Surrogate-model predictions

{"compound": "Rh (001) coating on Pd2Si (11−21)", "method": "surrogate r²SCAN+rVV10", "remark": "this method has passed no lab check, and failed one on pairs that react", "ideal work of separation (W_sep) [J/m^2]": 4.01}
{"compound": "P213 CoSi(111) on R-3m SrSn2As2(0001)", "method": "surrogate r²SCAN+rVV10", "separation work [J/m^2]": 1.64}
{"compound": "Ti5Te4 (110)/TaP (001) junction", "method": "surrogate r²SCAN+rVV10", "separation work [J/m^2]": 2.33}
{"compound": "Fm-3m Ag(111) on P3121 BeF2(10-10)", "method": "surrogate r²SCAN+rVV10", "remark": "this method failed a lab check: work of separation", "separation work [J/m^2]": 0.42}
{"compound": "Ru (0001)/RbHoS2 (10-14) junction", "method": "surrogate r²SCAN+rVV10", "remark": "this method failed a lab check: work of separation", "separation work [J/m^2]": 1.5}
{"compound": "Pm-3m NdZn(110) on Pnma TiSi(210)", "method": "surrogate r²SCAN+rVV10", "separation work [J/m^2]": 2.21}
{"compound": "P-421c Pd4S(100) on I4/mmm HfH2(112)", "method": "surrogate r²SCAN+rVV10", "separation work [J/m^2]": 3.94}
{"compound": "cubic C (110)/CuAlS2 (110) junction", "method": "surrogate r²SCAN+rVV10", "separation work [J/m^2]": 1.35}
{"compound": "B2O3 (01-11)/BaMg2As2 (10-11) junction", "method": "surrogate r²SCAN+rVV10", "separation work [J/m^2]": 0.75}
{"compound": "Zr2Si (101)/Fe2B (101) junction", "method": "surrogate r²SCAN+rVV10", "separation work [J/m^2]": 3.6}
{"compound": "TbMg (110)/Ge4As2Te7 (0001) junction", "method": "surrogate r²SCAN+rVV10", "remark": "this method failed a lab check: work of separation", "separation work [J/m^2]": 1.73}
{"compound": "SrAg5 (10-10)/Nb3B2 (111) junction", "method": "surrogate r²SCAN+rVV10", "separation work [J/m^2]": 2.65}